| Crystal | Symmetry | System | Functional | Remark | (0/+1) level relative to the valence band maximum [eV] |
|---|---|---|---|---|---|
| cadmium tin diphosphide | I-42d | tin antisite on the cadmium site | ML-DD-RSH-CAM | further charges may be stable | 1.18 |
| scandium orthoniobate | Pnc2 | substitutional zirconium impurity at the scandium site | ML-r2SCAN with HSE06 band edges | further charges may be stable | 4.19 |
| CuNdTe2 | P21/c | substitutional zirconium impurity at the neodymium site | ML-HSE06 | further charges may be stable; 4f levels left out | 0.77 |
| anhydrous calcium sulfate | I41/a | substitutional lanthanum impurity at the calcium site | ML-HSE06 | further charges may be stable | 6.19 |
| magnesium silicon arsenide | I-42d | substitutional oxygen impurity at the arsenic site | ML-r2SCAN with HSE06 band edges | further charges may be stable | 0.63 |
| LaP3Si | P21/c | substitutional germanium impurity at the phosphorus site | ML-DD-RSH-CAM | further charges may be stable | 0.14 |
| CuSCN | R3m | Ge on N's site | ML-HSE06 | further charges may be stable | 0.49 |
| ordered BeSe0.25S0.75 | Pmn21 | substitutional nitrogen impurity at the beryllium site | ML-HSE06 | further charges may be stable | 1.25 |
| HfMo7S16 | Cm | hafnium self-interstitial | ML-r2SCAN+rVV10 with HSE06 band edges | further charges may be stable | 1.00 |
| BaBi2O6 | P-31m | substitutional selenium impurity at the bismuth site | ML-r2SCAN with HSE06 band edges | further charges may be stable | 2.40 |
| ordered Mg0.25Zn0.75S | P-43m | sulfur antisite on the zinc site | ML-HSE06 | further charges may be stable | 0.79 |
| Ga3O6Sc | R-3m | oxygen vacancy | ML-HSE06 | further charges may be stable | 3.18 |
| CuRbSe4 | P212121 | substitutional oxygen impurity at the selenium site | ML-r2SCAN+rVV10 with HSE06 band edges | further charges may be stable | 0.26 |
| Ca2GdSbO6 | Pc | Cl on O's site | ML-HSE06 | further charges may be stable | 4.61 |
| YCl3 | P63/m | O on Cl's site | ML-DD-RSH-CAM | further charges may be stable | 2.35 |
| strontium trisulfide | P-421m | substitutional fluorine impurity at the sulfur site | ML-HSE06 | further charges may be stable | 0.47 |